Surrogate-model predictions

ML-estimated r2SCAN+rVV10 gives a film of hexagonal Ti(10-10) on tetragonal ZrH2(101) a W_sep of 3.2 J m⁻². ML-estimated r2SCAN+rVV10 gives P21/c Pt5Se4(001) on P-43m Cu3TaSe4(110) (remark: this method failed a lab check: work of separation) a W_sep of 0.7 J m⁻². ML-estimated r2SCAN+rVV10 predicts that a film of tetragonal BaNb4O6(100) on orthorhombic perovskite SrNbO3(010) has a W_sep of 3.7 J m⁻². ML-estimated r2SCAN+rVV10 gives the GeO2(101) (rutile structure)–Cr(110) interface (remark: this method failed a lab check: a work of adhesion's change between two substrates) a W_sep of 3.5 J m⁻². ML-estimated r2SCAN+rVV10 gives a film of cubic Rb2O(110) on β-Li3Sb(110) a W_sep of 1 J m⁻². ML-estimated r2SCAN+rVV10 predicts that P-31m CaSb2O6(10-12) on P4/nmm WO3(001) has a W_sep of 0.7 J m⁻². ML-estimated r2SCAN+rVV10 predicts that a film of cubic Pd3Sn(111) on hexagonal SrAg5(0001) has a W_sep of 2.4 J m⁻². ML-estimated r2SCAN+rVV10 gives a film of orthorhombic CuSe2(101) on B3 AlSb(110) (remark: this method failed a lab check: work of separation) a W_sep of 0.9 J m⁻². ML-estimated r2SCAN+rVV10 predicts that a film of body-centered cubic Li(111) on body-centered cubic Na(110) has a W_sep of 0.6 J m⁻². ML-estimated r2SCAN+rVV10 gives the ZnTiO3(10−14) (ilmenite type)–W(110) interface (remark: this method failed a lab check: a work of adhesion's change between two substrates) a W_sep of 2.1 J m⁻². ML-estimated r2SCAN+rVV10 predicts that a film of H-phase Ti2AlN(0001) on rhombohedral B6P(01-12) (remark: this method failed a lab check: work of separation) has a W_sep of 5.2 J m⁻². ML-estimated r2SCAN+rVV10 predicts that a film of H-phase Ti2AlN(0001) on B2 HoHg(100) has a W_sep of 3.3 J m⁻². ML-estimated r2SCAN+rVV10 gives C2/m Pt3Si(10-1) on I-42m Cu2CdSnTe4(101) (remark: this method failed a lab check: work of separation) a W_sep of 1.5 J m⁻². ML-estimated r2SCAN+rVV10 predicts that P4mm BaTiO3(100) on Pnma ThS2(100) has a W_sep of 0.6 J m⁻². ML-estimated r2SCAN+rVV10 gives a film of hexagonal WN(0001) on cubic LaH2(111) a W_sep of 4.3 J m⁻². ML-estimated r2SCAN+rVV10 predicts that a film of orthorhombic Y4C5(010) on bct In(101) has a W_sep of 1.8 J m⁻².